{"compound": "a-Fe-B-C-Y (34 at.% B, 6 at.% C and 4 at.% Y, balance Fe)", "method": "ML-r²SCAN", "remark": "a learned potential made the glass", "ΔE_form [eV per atom]": 0.01}